Learned estimates of DFT results for known or invented materials (not simulated directly)

We ran ML-r²SCAN on Bi1 Rh1 Te1 (P213) (temperature: 300) and found that its mean lattice thermal conductivity with one isotope of each element at 300 K by the Boltzmann equation in r2SCAN is 10.9 W/(m K). When Ba1 Si2 (Pbcm) is calculated with ML-r²SCAN, the mean lattice thermal conductivity with one isotope of each element at 300 K by the Boltzmann equation in r2SCAN is 1.24 W/(m K). When Cl2 Cu3 Fe5 O8 (Pban) (temp. 300 K) is calculated with ML-r2SCAN+U, the isotopically pure lattice thermal conductivity is 4.1 W/(m K). When Li1 Na1 Te4 Y2 (P2/m) (temperature: 300) is calculated with ML-r2SCAN+rVV10, the mean lattice thermal conductivity with one isotope of each element at 300 K by the Boltzmann equation in r2SCAN is 1.82 W/(m K). We ran ML-r²SCAN on AgTe2F11 (Ima2) (at 300 K) and found that its isotopically pure lattice thermal conductivity is 0.46 W/(m K). We ran ML-r²SCAN on Cs2 S2 Zn1 (Pbam) and found that its mean lattice thermal conductivity with one isotope of each element at 300 K by the Boltzmann equation in r2SCAN is 0.63 W/(m K). When Cu1 O2 Ta1 (P63/mmc) (temp. 300 K) is calculated with ML-r²SCAN, the isotopically pure lattice thermal conductivity is 33 W/(m K). When Al2 As1 O8 P1 (P3221) (temp. 300 K) is calculated with ML-r²SCAN, the isotopically pure lattice thermal conductivity is 3.12 W/(m K). When C4H6AgN3O3S (P-1) is calculated with ML-r2SCAN+rVV10, the mean lattice thermal conductivity with one isotope of each element at 300 K by the Boltzmann equation in r2SCAN is 1.11 W/(m K). We ran ML-r²SCAN on ErAgMo2O8 (C2/m) (at 300 K) and found that its isotopically pure lattice thermal conductivity is 1.24 W/(m K). We ran ML-r²SCAN on LiZnAs (P63mc) and found that its mean lattice thermal conductivity with one isotope of each element at 300 K by the Boltzmann equation in r2SCAN is 3.22 W/(m K). We ran ML-r²SCAN on Ba2 Ge3 Hf2 O13 Zn1 (P2/c) (temp. 300 K) and found that its isotopically pure lattice thermal conductivity is 1.95 W/(m K).